Rough figures, taken from calculations and perturbed at random

{"formula": "GaAs", "sg": "F-43m", "case": "Be migration by the vacancy mechanism, zinc-blende, on Ga's site, paired with a vacancy of Ga, charge -4", "xc": "approximate r2SCAN", "remark": "The guest and the vacancy have formal charges of one sign, so they may repel, and be kept together only by the definition", "migration barrier in all three dimensions [eV]": 2.54}
{"formula": "SnO₂", "sg": "P4₂/mnm", "case": "diffusion of interstitial gold, rutile, 3+ charge state", "xc": "approximate r2SCAN", "Em along [0 0 1] [eV]": 1.07}
{"formula": "ZrO₂", "sg": "P2₁/c", "case": "diffusion of zirconium-site germanium via zirconium vacancies, monoclinic, 4- charge state", "xc": "approximate r2SCAN", "Em along [0 0 1] [eV]": 1.94}
{"formula": "C", "sg": "Fd-3m", "case": "diffusion of carbon-site tellurium via carbon vacancies, diamond-cubic, neutral charge state", "xc": "approximate HSE06", "remark": "r2SCAN's barrier changed by -0.51 eV from the smaller supercell to the larger, so it may not be converged in the cell's size", "migration barrier in all three dimensions [eV]": 10.44}
{"formula": "GeO₂", "sg": "P4₂/mnm", "case": "diffusion of germanium-site gallium via germanium vacancies, rutile, 5- charge state", "xc": "approximate r2SCAN", "remark": "The guest and the vacancy have formal charges of one sign, so they may repel, and be kept together only by the definition", "Em along [1 -1 0] [eV]": 2.93}
{"formula": "InGaZnO4", "sg": "P2/m", "case": "Mn migration by the interstitial mechanism, ordered crystalline, charge +2, unpaired electrons: 5", "xc": "approximate r2SCAN", "remark": "In r2SCAN a form with the displaced host atom further from the guest, or the host further rearranged, lies up to 0.4 eV below the lowest compact form", "Em along [0 1 0] [eV]": 0.88}
{"formula": "GaN", "sg": "P63mc", "case": "Mo migration by the interstitial mechanism, wurtzite, charge +3, unpaired electrons: 3", "xc": "approximate r2SCAN", "remark": "If the spin changes on the way, to 1 unpaired electrons, the barrier in r2SCAN could be as low as 1.70 eV; If the spin changes on the way, to 1 unpaired electrons, the barrier in HSE06 could be as low as 1.93 eV", "Em in the (0 0 1) plane [eV]": 1.43}
{"formula": "MoS2", "sg": "P63/mmc", "case": "Cu migration by the interstitial mechanism, bulk 2H, charge +1", "xc": "approximate r2SCAN", "Em in the (0 0 1) plane [eV]": 0.5}
{"formula": "Y3Al5O12", "sg": "Ia-3d", "case": "As migration by the interstitial mechanism, garnet, charge +3", "xc": "approximate r2SCAN", "Em along [1 1 1] [eV]": 0.64}
{"formula": "HfO₂", "sg": "P2₁/c", "case": "diffusion of interstitial carbon, monoclinic, 2- charge state", "xc": "approximate r2SCAN", "Em in the (1 0 0) plane [eV]": 1.71}
{"formula": "La₂O₃", "sg": "P-3m1", "case": "diffusion of interstitial tungsten, hexagonal, 2+ charge state", "xc": "approximate HSE06", "Em in the (0 0 1) plane [eV]": 2.48}
{"formula": "GaSb", "sg": "F-43m", "case": "Fe migration by the interstitial mechanism, zinc-blende, charge +1, unpaired electrons: 3", "xc": "approximate r2SCAN", "remark": "The search reached its limit of time before it had tried every likely hop, so a lower path is likelier than usual; The lowest form's or the saddle's largest moves, in the smaller cell and then in HSE06, add up to over 0.8 Å, so HSE06's value is less sure", "migration barrier in all three dimensions [eV]": 0.54}